Approximate values: calculated results with some random noise added.

Based on approximate hybrid DFT (HSE06), the (0/1−) defect level above the top of the valence band for B on Si's site next to B on Si's site in alpha-quartz SiO2 (P3221) (remark: the host may rearrange around B_Si–B_Si(0)) is estimated at 3.42 eV.
The approximate hybrid DFT (HSE06) result for the E(dopant in Al$_{0.25}$Ga$_{0.75}$N) − E(dopant in GaN) of Sn in place of Al or Ga at the interface of Al0.25Ga0.75N on GaN(0001) (2.85×10¹⁴ per cm²) is about 0.01 eV.
For Sc incorporated on Ga or In sites at the In$_{0.25}$Ga$_{0.75}$N/GaN(0001) heterojunction interface (2.85×10¹⁴ atoms/cm²) (remark: a nearly equal site gives another shift), the approximate DFT (r2SCAN) bulk-to-interface segregation energy ΔE$_{seg}$ (GaN bulk reference) is -0.1 eV.
Estimated bulk-to-interface segregation energy ΔE$_{seg}$ (Si$_{0.75}$Ge$_{0.25}$ bulk reference) for Sn substituting for Ge or Si at the Si/Si$_{0.75}$Ge$_{0.25}$(001) interface (1.66×10¹⁴ atoms/cm²) (remark: the alloy is an ordered stand-in) (approximate DFT (r2SCAN)): 0.0 eV.
Approximate r²SCAN with hybrid band edges hole injection barrier for the Al$_{0.9}$Ta$_{0.1}$O$_{1.6}$/GaN insulator-semiconductor interface (remark: a learned potential made the glass): about 1.86 eV.
Checked the approximate hybrid DFT (HSE06) dopant segregation energy (interface minus Ge bulk) for the Si$_{0.5}$Ge$_{0.5}$/Ge(001) heterojunction with an interfacial Ge or Si atom replaced by Ga (1.55×10¹⁴ atoms/cm²) (remark: the alloy is an ordered stand-in) and got about -0.1 eV.
We consider the complex formed by substitutional oxygen on the nitrogen site and fluorine at an interstitial site (O$_{\mathrm{N}}$–F$_{\mathrm{i}}$) in α-gallium nitride (remark: O_N–F_i(+2) can rearrange into a lower defect), for which the approximate hybrid DFT (HSE06) (2+/0) defect level above the top of the valence band is -0.03 eV.
Method: approximate r²SCAN+rVV10 with HSE06 band edges; property: conduction-band edge of YOI above that of In$_{2}$Se$_{3}$-tet; structure: 1L-YOI/1L-In2Se3-tet; value: 1.58 eV.
Our approximate DFT (r2SCAN) estimate of the diffusion activation energy Q for the tantalum–vacancy pair moving on the nickel sublattice in fcc nickel is about 2.2 eV.
Entry for Cr$_{\mathrm{i}}$ diffusion in zircon-type ZrSiO$_{4}$ (charge state +3, unpaired electrons: 3): approximate DFT (r2SCAN) migration barrier along [0 0 1] = about 1.53 eV.
The lowest total energy found for defects 4.65 Å apart minus that of the nearest pair in the +1 charge state for the complex formed by substitutional strontium on the lanthanum site and an oxygen vacancy defect (SrLa–VO) in rhombohedral lanthanum aluminate (R-3c), according to approximate DFT (r2SCAN), is -0.06 eV.
With approximate hybrid DFT (HSE06), the dopant segregation energy (interface minus Ge bulk) for interstitial Cl at the GaAs/Ge(001) interface (1.55×10¹⁴ atoms/cm²) (remark: another sort of site lies lower) is -0.17 eV.
The entry for Zn$_{\mathrm{i}}$ diffusion in hexagonal boron nitride (charge state 0) records the approximate hybrid DFT (HSE06) migration energy in the (0 0 1) plane as 0.35 eV.
Approximate DFT (r2SCAN) | the Ge/Si(001) heterostructure with an interfacial Ge or Si atom replaced by In (1.69×10¹⁴ atoms/cm²) | dopant segregation energy (interface minus Si bulk) | -0.54 eV
Question: For the complex formed by substitutional germanium on the yttrium site and an yttrium vacancy defect (GeY–VY) in cubic yttrium oxide (Ia-3), what is the lowest total energy found for defects 5.35 Å apart minus that of the nearest pair in the -2 charge state in approximate DFT (r2SCAN)? Answer: about 0.6 eV.
We report the approximate r²SCAN+rVV10 ideal work of separation for P63/mmc V2AlC(0001) on P42/mnm SnO2(101) (remark: this method failed a lab check: work of separation) as 4.5 J/m2.
